Sr4AuGa3 in P4/mmm by ML-r2SCAN => imaginary part of the interband dielectric function at 2 eV 9.1
Si2GeC3 in P3m1 by ML-r2SCAN => electron effective mass in the ab plane 0.33 m₀
Ga2Ba2Sn in P4/mbm by ML-r2SCAN => imaginary part of the interband dielectric function at 5 eV 5.17
Ca2Ir4Ga3As in P-4m2 by ML-r2SCAN => imaginary part of the interband dielectric function at 1.25 eV 30.4
Ba6PtRu2O12Cl2 in P-3m1 by ML-r2SCAN => vibrational Helmholtz energy A_vib at 298 K 4 meV/atom
MnBe12 in I4/mmm by ML-r2SCAN => reflectance at 650 nm 50.0 %
interface between Li (110) and CaWO4 (112) by ML-r²SCAN+rVV10 (remark: this method failed a lab check) => interfacial work of adhesion (bounded above by 2γ of the metal) 0.88 J/m^2
BaNiCuSi in P-3m1 by ML-r2SCAN => imaginary part of the interband dielectric function at 0.5 eV 29.8
C12H18F2N2PdS in P-1 by ML-r²SCAN + spin-orbit coupling => spin-splitting parameter α of the conduction band 0.0000 eV Å
Sc4Os in I4/m by ML-r2SCAN => ν 0.293
HfGeSe4 in Cmc21, T = 300 K by ML-r²SCAN+rVV10 => percentage share of four-phonon interactions in the scattering of heat-conducting phonons 5.60
PdIn6Se3S2 in C2/m by ML-r2SCAN => imaginary part of the interband dielectric function at 1 eV 19.3